VPd₅Al₂ in #123
functional: ML-r²SCAN
plasma frequency: 3.10 eV

AlFeCoRh in #123
functional: ML-r2SCAN, from the Fermi surface
mean plasma frequency: 4.78 eV